Estimated by a model fitted to DFT

surrogate HSE06 run on SnO2, +4 state of interstitially diffusing Re, rutile finished: migration barrier = 1.83 eV
surrogate HSE06 run on zinc-blende BAs, nearest-neighbour pair of the Ba_B substitutional defect and Sr occupying one B site (remark: shallow levels aren't counted) finished: thermodynamic charge transition level (-1/-2) from the valence band = 1.53 eV
ML-HSE run on HfO2 [Pca21], Al on Hf's site next to interstitial vanadium (V, which isn't a vacancy) finished: binding energy of the complex for (Al_Hf-vanadium_i)^••• from Al_Hf^× + vanadium_i^••• (> 0 is attractive) = 1.02 eV
ML-HSE06 run on monoclinic ZrO2 [P21/c], Hf atom occupying a Zr site next to a W atom occupying a Zr site finished: binding energy with the Fermi level at the host's own trapped hole's level = 0.05 eV
ML-HSE06 run on HfZrO4 [Pc], nearest-neighbor pair of Ti substituting for Hf and Fe in place of one Hf atom, an ordered alloy (remark: shallow levels aren't counted) finished: ε(+3/+2) measured down from the conduction band edge = 5.26 eV
estimated HSE06 run on germanium, extra Cr atom between lattice sites as a nearest neighbour of one O atom in an interstitial position (remark: shallow levels aren't counted) finished: E(+2/+1) − E_VBM = 0.15 eV
ML-estimated HSE06 run on 4H-SiC [P63mc], nearest-neighbour configuration of Ga at a site normally held by Si and one Ru atom in place of a host C atom finished: binding energy (positive if they attract) (between neutral defects) = 3 eV
ML-predicted HSE06 run on diamond, O on the C sublattice in the first coordination shell of interstitial Li finished: binding energy when E_F lies at mid-gap = 2.61 eV
estimated r2SCAN run on Si2N2O, Cu_int, q = +2, orthorhombic finished: hopping barrier for long-range diffusion = 0.46 eV
surrogate r2SCAN run on La2O3 [P-3m1], interstitial palladium diffusion, hexagonal, charge 0 finished: rate-limiting migration barrier = 0.68 eV
surrogate HSE06 run on ceria (CeO2), tellurium at an oxygen site next to a vacant oxygen site finished: binding energy (positive if they attract) (Te_O(+4) + v_O(+2) → Te_O–v_O(+6)) = -0.01 eV
ML-estimated r2SCAN run on α-Al2O3, interstitial Ga atoms with charge -1 finished: migration enthalpy = 1.71 eV
ML-predicted HSE06 run on GaN [P63mc], Ru migration by the interstitial mechanism, wurtzite, charge +4 finished: migration barrier = 2.07 eV
estimated HSE06 run on hafnon, HfSiO4, In substituting for Hf immediately neighbouring Al substituting for Hf finished: binding energy (attraction positive) for Al_Hf(0) + In_Hf(-1) → Al_Hf–In_Hf(-1) = 0.2 eV
surrogate HSE06 run on bixbyite Y2O3, complex of Cd on the Y site and a F interstitial (remark: shallow levels aren't counted) finished: ε(0/-1) − E_V = 1.4 eV
ML-predicted HSE06 run on wurtzite AlN, As_N-Sr_Al complex (remark: shallow levels aren't counted) finished: transition level above valence band (0/-1) = 2.33 eV
ML-HSE06 run on wurtzite ZnO, complex of one Mg atom in place of a host Zn atom and interstitial F at nearest-neighbour separation (remark: shallow levels aren't counted) finished: 0/-1 level relative to the VBM = 0.61 eV
ML-predicted r2SCAN run on fcc Au, Sc(Au) diffusing via V(Au) finished: long-range migration barrier = 0.84 eV
estimated HSE06 run on rhombohedral YOF, Re on interstitial sites in charge state +3 finished: energy barrier for diffusion (excluding formation) = 1.97 eV
surrogate HSE06 run on α-quartz SiO2, N on O's site next to Nb on Si's site finished: pair binding energy at total charge +1 = 0.27 eV
estimated HSE06 run on zinc-blende ZnS, Ga_S-F_i complex (remark: shallow levels aren't counted) finished: location of ε(+2/0) above the valence band edge = 0.86 eV
ML-predicted HSE06 run on tetragonal SrTiO3, Y atom occupying a Sr site beside substitutional S on the O sublattice (remark: shallow levels aren't counted) finished: transition level above valence band (+5/+3) = 1.24 eV
estimated HSE06 run on 2H-WSe2 [P63/mmc], one Nb atom in place of a host W atom immediately neighbouring the Ga_W substitutional defect (remark: shallow levels aren't counted) finished: ε(-1/-2) referenced to the valence band edge = 0.69 eV
ML-r2SCAN run on bulk 2H-MoS2, W atom at an interstitial site with charge +3 finished: diffusion barrier = 1.55 eV
ML-predicted HSE06 run on β-Ga2O3, Y substituting for Ga and Be at a site normally held by Ga side by side finished: fixed-charge binding energy (q = +1) = 0.45 eV
ML-HSE06 run on silicon, Ag substituting for Si next to an Au atom occupying a Si site (remark: shallow levels aren't counted) finished: position of the +1/0 level above the VBM = 0.09 eV
estimated HSE06 run on β-Si3N4, interstitial N atom with the Cr interstitial as its nearest neighbour finished: association energy for Cr_i(+1) + N_i(+1) → Cr_i–N_i(+2) = 1.66 eV
ML-HSE06 run on zinc-blende GaAs, Si_Ga substitution next to a Ni atom at an interstitial site finished: binding energy (positive if they attract) (Fermi level at mid-gap) = 0.1 eV
ML-estimated HSE06 run on cubic CaF2, Ni interstitial immediately neighbouring B on the Ca sublattice finished: binding energy associated with B_Ca(-2) + Ni_i(-1) → B_Ca–Ni_i(-3) = 1.9 eV
surrogate HSE06 run on cubic GaP, 1NN complex of a vacancy on the P sublattice with one O atom in an interstitial position finished: binding energy (Fermi level at the valence band's top) = 1.15 eV